{"compound": "bilayer Mg2Ga2Se5", "method": "ML-r2SCAN+rVV10", "remark": "this method failed a lab check", "interlayer separation energy [J m⁻²]": 0.25}
{"compound": "Hf2W3Re", "space_group": "Cm", "method": "ML-r2SCAN", "compression modulus [GPa]": 245}
{"compound": "Sb (01-12)/1L-SnS2 contact", "method": "ML-r2SCAN+rVV10", "unrelaxed work of separation W_sep [J m⁻²]": 0.3}
{"compound": "HgBe4S4Se", "space_group": "R3m", "method": "ML-HSE06", "predicted band gap Eg [eV]": 2.3}
{"compound": "non-crystalline Si0.64Y0.22Sr0.14O0.893N0.571", "method": "ML-r2SCAN", "remark": "a learned potential made the glass", "E_form [eV atom⁻¹]": -2.4}
{"compound": "Au2HfO3", "space_group": "C2/m", "system": "vacancy on the oxygen sublattice (VO), under the most favorable growth conditions for the defect", "method": "ML-r2SCAN with HSE06 band edges", "remark": "further charges may be stable", "defect formation energy E^f for a mid-gap Fermi level [eV]": 2.7}
{"compound": "CaSe", "space_group": "F-43m", "system": "temperature: 300", "method": "ML-r2SCAN+rVV10", "average LTC at 300 K excluding isotope scattering, from r2SCAN Boltzmann transport calculations [W/mK]": 7}
{"compound": "Zn (0001)/1L-MoSi2N4 contact", "method": "ML-r2SCAN+rVV10 with HSE06 band edges", "remark": "this method failed a lab check", "Schottky barrier to the conduction band [eV]": 0.3}
{"compound": "SrCaSc2C2F2", "space_group": "I4_1/a", "method": "ML-r2SCAN", "remark": "without LO-TO splitting", "ω_max(Γ) [cm-1]": 588}
{"compound": "cubic InTe (110) on tetragonal CdZnTe2 (100) [zincblende (110)]", "method": "ML-r2SCAN+rVV10", "remark": "this method failed a lab check", "work of interfacial separation [J m⁻²]": 0.6}
{"compound": "Mn3Cu15Ru2", "space_group": "Fm-3m", "system": "(100) slab", "method": "ML-r2SCAN", "surface energy per unit area [J m⁻²]": 1.8}
{"compound": "a-Ni73Zr27", "method": "ML-r2SCAN", "remark": "a learned potential made the glass", "E_form [eV atom⁻¹]": -0.3}
{"compound": "Ag4SeF3", "space_group": "I4/mmm", "method": "ML-r2SCAN", "free-carrier plasma frequency [eV]": 2.5}
{"compound": "non-crystalline 72.6TiO2·11.7La2O3·15.6SiO2", "method": "ML-HSE06", "remark": "a learned potential made the glass", "predicted Eg (with band tails) [eV]": 4.3}
{"compound": "Cs3La3Te2O12", "space_group": "Ia-3d", "system": "temperature: 300", "method": "ML-r2SCAN", "average LTC at 300 K excluding isotope scattering, from r2SCAN Boltzmann transport calculations [W/mK]": 2.6}
{"compound": "BaAgSF", "space_group": "P4/nmm", "method": "ML-r2SCAN", "hole mass [m0]": 1.2}